Output of a DFT surrogate for known or invented materials (not simulated directly):

We ran ML-r²SCAN on V₂CrCo₃Si₇ (space group P3̄m1) and found that its ρ(300 K) is 40.1 micro-ohm cm.